{"compound": "CaMg7", "space_group": "P-6m2", "method": "ML-r²SCAN", "reflectance (633 nm) [%]": 88.9}
{"compound": "MgPt2In", "space_group": "P63/mmc, hexagonal", "method": "ML-r²SCAN", "reflectance (633 nm) [%]": 61.7}